Estimates for ideal, clean interfaces

With surrogate r²SCAN+rVV10, we obtain for P63/mmc Be(0001) on P63/mcm Hf5Si3(0001) an interfacial work of separation of 3.14 J m⁻².
Calculations on monoclinic Ni5Ge3(100) on top of cubic KCl(110) with surrogate r²SCAN+rVV10 (remark: this method failed a lab check: work of separation) yield an interfacial work of separation of 0.57 J m⁻².
With surrogate r²SCAN+rVV10, we obtain for cubic LaPb3(110) on top of C40 NbGe2(10-10) an interfacial work of separation of 2.12 J m⁻².
With surrogate r²SCAN+rVV10, we obtain for monoclinic Sr2Ru3O10(100) on top of orthorhombic NbB(001) an interfacial work of separation of 3.17 J m⁻².
With surrogate r²SCAN+rVV10, we obtain for Cr(110) on B-ended ReB2(0001) (rhenium diboride structure) (remark: this method has passed no lab check, and failed one on pairs that react) an interfacial work of separation of 4.43 J m⁻².
Calculations on Im-3m Li(110) on R-3m ScAlCO(01-12) with surrogate r²SCAN+rVV10 (remark: this method failed a lab check: work of separation) yield an interfacial work of separation of 1.08 J m⁻².
With surrogate r²SCAN+rVV10, we obtain for P-3m1 BaMg2As2(0001) on Fm-3m MgSe(100) an interfacial work of separation of 0.69 J m⁻².
With surrogate r²SCAN+rVV10, we obtain for P63/mmc V2GaC(0001) on Fd-3m Mg2GeO4(111) (remark: this method failed a lab check: work of separation) an interfacial work of separation of 3.54 J m⁻².
With surrogate r²SCAN+rVV10, we obtain for hexagonal ZrNi3(0001) on top of L12 VIr3(111) an interfacial work of separation of 5.69 J m⁻².
Calculations on P63mc AlN(0001)A on P63/mmc Na3Sb(10-10) with surrogate r²SCAN+rVV10 yield an interfacial work of separation of 1.13 J m⁻².
Calculations on cubic Nb3Ge(100) on top of cubic TaC(100) with surrogate r²SCAN+rVV10 yield an interfacial work of separation of 3 J m⁻².
With surrogate r²SCAN+rVV10, we obtain for Cmcm V2B3(010) on Fm-3m BaF2(110) (remark: this method failed a lab check: work of separation) an interfacial work of separation of 0.91 J m⁻².
Calculations on Pm-3m YZn(111) on P63/mmc Ta2GaC(0001) with surrogate r²SCAN+rVV10 yield an interfacial work of separation of 3.37 J m⁻².
Calculations on Cmcm ZrSi(111) on R3m NiS(11-20) with surrogate r²SCAN+rVV10 yield an interfacial work of separation of 2.07 J m⁻².
With surrogate r²SCAN+rVV10, we obtain for Fddd TiGe2(001) on P213 CoSi(110) an interfacial work of separation of 2.53 J m⁻².
Calculations on P4/nmm LaOF(100) on Pm-3m SrTiO3(100) with surrogate r²SCAN+rVV10 yield an interfacial work of separation of 2 J m⁻².
With surrogate r²SCAN+rVV10, we obtain for rock-salt InTe(110) on top of orthorhombic ZrSi(010) an interfacial work of separation of 0.99 J m⁻².
With surrogate r²SCAN+rVV10, we obtain for hcp Lu(10-10) on top of orthorhombic NbB(010) an interfacial work of separation of 3.76 J m⁻².
Calculations on orthorhombic RuB2(110) on top of rhombohedral RbTbSe2(0001) with surrogate r²SCAN+rVV10 (remark: this method failed a lab check: work of separation) yield an interfacial work of separation of 0.54 J m⁻².
Calculations on pyrite CoS2(100) on top of bcc V(100) with surrogate r²SCAN+rVV10 yield an interfacial work of separation of 4.59 J m⁻².
Calculations on hexagonal PtSn(10-11) on top of tetragonal Sn(110) with surrogate r²SCAN+rVV10 yield an interfacial work of separation of 2.23 J m⁻².
With surrogate r²SCAN+rVV10, we obtain for B2 YAg(100) on top of hexagonal Ta5N6(0001) an interfacial work of separation of 2.98 J m⁻².
With surrogate r²SCAN+rVV10, we obtain for Hf(0001) bonded to molybdenum disilicide-structured WSi2(110) (remark: this method has passed no lab check, and failed one on pairs that react) an interfacial work of separation of 4.53 J m⁻².
With surrogate r²SCAN+rVV10, we obtain for MAX-phase Ti2AlN(0001) on top of cubic YMg(111) an interfacial work of separation of 2.58 J m⁻².